{"formula": "SrCa₂Te₃ (strontium calcium telluride)", "sg": "No. 164", "case": "temp. 300 K", "xc": "ML-r²SCAN", "κ_lat without phonon-isotope scattering [W/(m·K)]": 6.5}
{"formula": "Bi7Te", "sg": "P-3m1", "xc": "ML-r²SCAN+rVV10", "shear elastic modulus [GPa]": 16.6}
{"formula": "FeC₆N₂H₆S₂Cl₂", "sg": "No. 15", "xc": "ML-r²SCAN", "optical dielectric constant": 3.66}
{"formula": "SrHfTeO6", "sg": "P312", "case": "(10-11) surface", "xc": "ML-r²SCAN", "surface energy γ [J m-2]": 0.99}